Estimates, from a fitted model

Each compound, then its ML-estimated formation enthalpy per atom [eV/atom]
Li2CeAlAsP2 = -1.04
NSn = 0.06
La3Pt22 = -0.45
Zn0.92Fe0.08O = -1.78
Ca3Ag2O6 = -1.90
LuSn = -0.73
In2C3 = 0.42
AuAl = -0.41
RbClO2F2 = -1.09
TaOF3 = -3.27
SbBr5 (P2_1/c) = -0.48
Gd4As3 = -1.45
Cl5F24 (I-43m) = -0.73
Ca3As = -0.81
KNiBH6 = -0.22
Na3Nb2Se2Cl9 = -1.56
LaSc2 = -0.09
RbNbSb3F21 = -2.61
AsF3 = -2.19
Ag8SnTe6 = -0.17
Zn1.61Ba1.39O4 = -2.08
ScI3 = -1.40
Ag2GeF6 = -2.02
N2Sr3 (Ia-3) = -0.69
FeF = -1.75
Sm3Ga = -0.39
NiPd7 = -0.02
GeCu8Te6 = -0.14
Tl(AgTe)2 = -0.16
Ho4RuO8 = -3.29
InPd2W = -0.22
Fe2.97Ni0.33Ge = -0.13